| Compound | Symmetry | System | Method | Result |
|---|---|---|---|---|
| C₂₈H₁₂F₄I₂N₂ | I4/mmm, #139 | evaluated at temperature T = 300 K | ML-r2SCAN | lattice thermal conductivity κ_pure of isotopically pure material 2.0 W m-1 K-1 |
| Mg3Sc16Hg9O36 | R-3m | temperature: 300 | ML-r2SCAN | isotopically pure average lattice thermal conductivity at 300 K (r2SCAN, BTE) 5 W m-1 K-1 |
| GdSbTe3 | Pnma | at 300 K | ML-r2SCAN | lattice thermal conductivity κ_pure of isotopically pure material 0.8 W m-1 K-1 |
| Ba₄NaAgO₅ | R-3m, #166 | evaluated at temperature T = 300 K | ML-r2SCAN | lattice thermal conductivity κ_pure of isotopically pure material 1.8 W m-1 K-1 |
| LaHI₂ | R3m, #160 | temperature: 300 | ML-r2SCAN+rVV10 | isotopically pure average lattice thermal conductivity at 300 K (r2SCAN, BTE) 5 W m-1 K-1 |
| Zn₂TiO₄ | C2/m, #12 | - | ML-r2SCAN | isotopically pure average lattice thermal conductivity at 300 K (r2SCAN, BTE) 6 W m-1 K-1 |
| Li2Al2GeS6 | Cc | at 300 K | ML-r2SCAN | lattice thermal conductivity κ_pure of isotopically pure material 4 W m-1 K-1 |
| Al2CdBi2Sb4Se | P63/m | at 300 K | ML-r2SCAN+rVV10 | lattice thermal conductivity κ_pure of isotopically pure material 2.4 W m-1 K-1 |
| C₉H₁₃N₄NdO₉ | P-1, #2 | evaluated at temperature T = 300 K | ML-r2SCAN+rVV10 | lattice thermal conductivity κ_pure of isotopically pure material 1.6 W m-1 K-1 |
| Cs3LaV3BiO12 | P21 | - | ML-r2SCAN | isotopically pure average lattice thermal conductivity at 300 K (r2SCAN, BTE) 0.6 W m-1 K-1 |
| Rb₂GeO₂ | P2₁2₁2₁, #19 | evaluated at temperature T = 300 K | ML-r2SCAN | lattice thermal conductivity κ_pure of isotopically pure material 0.7 W m-1 K-1 |
| Gd₃Er₃Cl₂O₈ | Cmcm, #63 | temperature: 300 | ML-r2SCAN | isotopically pure average lattice thermal conductivity at 300 K (r2SCAN, BTE) 4 W m-1 K-1 |
| MgBe₁₃ZnSn₁₃S₃₀ | Cm, #8 | evaluated at temperature T = 300 K | ML-r2SCAN | lattice thermal conductivity κ_pure of isotopically pure material 2.0 W m-1 K-1 |
| Mg2TaN3 | C2/c | at 300 K | ML-r2SCAN | lattice thermal conductivity κ_pure of isotopically pure material 22 W m-1 K-1 |
| CaY₂Ag₂O₅ | C2/m, #12 | temperature: 300 | ML-r2SCAN | isotopically pure average lattice thermal conductivity at 300 K (r2SCAN, BTE) 8 W m-1 K-1 |
| Ca₂MgSi₃P₆ | P-4m2, #115 | temperature: 300 | ML-r2SCAN | isotopically pure average lattice thermal conductivity at 300 K (r2SCAN, BTE) 3.0 W m-1 K-1 |
| La₂As₂At₆Pt | P-6m2, #187 | evaluated at temperature T = 300 K | ML-r2SCAN | lattice thermal conductivity κ_pure of isotopically pure material 0.7 W m-1 K-1 |
| BeH₂ | Pnma, #62 | - | ML-r2SCAN | isotopically pure average lattice thermal conductivity at 300 K (r2SCAN, BTE) 13 W m-1 K-1 |
| Fe₂SiO₄ | Pmma, #51 | evaluated at temperature T = 300 K | ML-r2SCAN+U | lattice thermal conductivity κ_pure of isotopically pure material 6 W m-1 K-1 |
| LiScTiV₄O₁₃ | C2, #5 | evaluated at temperature T = 300 K | ML-r2SCAN+U | lattice thermal conductivity κ_pure of isotopically pure material 2.4 W m-1 K-1 |
| GeAl3As2Se2 | P-4m2 | at 300 K | ML-r2SCAN | lattice thermal conductivity κ_pure of isotopically pure material 17 W m-1 K-1 |
| FeIn₂DyO₈ | Cm, #8 | evaluated at temperature T = 300 K | ML-r2SCAN+U | lattice thermal conductivity κ_pure of isotopically pure material 4 W m-1 K-1 |
| Sc₂TeSeO | R3, #146 | - | ML-r2SCAN | isotopically pure average lattice thermal conductivity at 300 K (r2SCAN, BTE) 4 W m-1 K-1 |
| Ti₆O₁₁(OH)₂ | P4/mbm, #127 | temperature: 300 | ML-r2SCAN | isotopically pure average lattice thermal conductivity at 300 K (r2SCAN, BTE) 5 W m-1 K-1 |